# Output of a DFT surrogate for materials that may not exist

formula & space group & case & theory & remark & result \\
\hline
Ca$_4$TiP$_2$TeO$_{13}$ & P2$_1$, monoclinic & temperature: 300 & ML-r²SCAN & - & isotropic average of the lattice thermal conductivity tensor at 300 K without isotopic disorder (phonon Boltzmann equation, r2SCAN meta-GGA) 1.23 W/m·K \\
BaMgAg$_2$Zn$_2$(01$\bar{1}$3) surface & P$\bar{3}$m1, trigonal & - & ML-r²SCAN & - & electron work function 3.13 eV \\
Ga$_2$BiS & I$\bar{4}$2d, tetragonal & - & ML-r²SCAN & - & bulk elastic modulus 45.9 GPa \\
antimonic oxide (Sb$_2$O$_5$) & C2/c, monoclinic & (001) surface plane, from the bulk band edges & ML-HSE06 & - & ionization energy 9.13 eV \\
β-Al$_{1.5}$In$_{0.25}$Ga$_{0.25}$O$_3$/β-AlGa$_{0.5}$In$_{0.5}$O$_3$ heterostructure, (010) orientation, at the in-plane lattice constant of β-Al$_{1.25}$Ga$_{0.75}$O$_3$ & - & - & an ML model of a dielectric-dependent hybrid + SOC & this method failed a lab check & valence-band edge of the first layer above that of the second layer -0.21 eV \\
Y$_3$Fe$_5$O$_{12}$ garnet & - & Y-site Zr & ML-HSE06 & further charges may be stable & E(0/+1) - E$_{VBM}$ 3.28 eV \\
Er$_5$Si$_3$/β-Ga$_2$O$_3$(100) interface & - & - & ML-r2SCAN with HSE06 band edges & this method failed a lab check; 4f levels left out & n-type SBH 0.02 eV \\
a-S-Se-P-Sb (28 at.% Se, 21 at.% P and 13 at.% Sb, balance S) & - & - & ML-r2SCAN+rVV10 & a learned potential made the glass & ΔE$_{form}$ -0.13 eV atom⁻¹ \\